Machine-learning estimates, not calculations

When C2/m HgCdO2(010) on Pnma SrZnO2(001) is calculated with ML-estimated r2SCAN+rVV10, the interfacial work of separation is 1.46 J/m2. When the Al(001)/K2NiF4-structured Sr₂TiO₄(001) interface is calculated with ML-estimated r2SCAN+rVV10 (remark: this method failed a lab check: a work of adhesion's change between two substrates), the interfacial work of separation is 1.03 J/m2. We ran ML-estimated r2SCAN+rVV10 on Fdd2 PdF4(110) on Pmc21 AlInN2(110) [wurtzite (10-10)] and found that its interfacial work of separation is 2.59 J/m2. We ran ML-estimated r2SCAN+rVV10 on a film of Pt(111) [Fm3̄m] on VH₂(110) [Fm3̄m] and found that its interfacial work of separation is 3.89 J/m2. We ran ML-estimated r2SCAN+rVV10 on a film of TiGe₂(010) [Fddd] on Cu₂GeTe₃(010) [Imm2] and found that its interfacial work of separation is 1.04 J/m2. When Pm-3m TmAu(100) on P63/mmc Pt2B(0001) is calculated with ML-estimated r2SCAN+rVV10, the interfacial work of separation is 4.19 J/m2. We ran ML-estimated r2SCAN+rVV10 on the Al(111)/C-ended antiperovskite-structured Ti₃AlC(111) interface (remark: this method has passed no lab check, and failed one on pairs that react) and found that its interfacial work of separation is 3.11 J/m2. When a film of CrO₂(100) [P4₂/mnm] on CdSe(101̄0) [P6₃mc] is calculated with ML-estimated r2SCAN+rVV10 (remark: this method failed a lab check: work of separation), the interfacial work of separation is 0.75 J/m2. We ran ML-estimated r2SCAN+rVV10 on the TiN(001)/Ga₂O₃(112̄0) (corundum type) interface (remark: this method failed a lab check: a work of adhesion's change between two substrates) and found that its interfacial work of separation is 1.61 J/m2. We ran ML-estimated r2SCAN+rVV10 on a film of Ag(110) [Fm3̄m] on W₅Si₃(110) [I4/mcm] and found that its interfacial work of separation is 2.49 J/m2. We ran ML-estimated r2SCAN+rVV10 on a film of BaAg₅(0001) [P6/mmm] on TaN(112̄0) [P6̄m2] and found that its interfacial work of separation is 2.65 J/m2. We ran ML-estimated r2SCAN+rVV10 on a film of NiSi₂(110) [Fm3̄m] on MnS(100) [Fm3̄m] (remark: this method failed a lab check: work of separation) and found that its interfacial work of separation is 0.8 J/m2.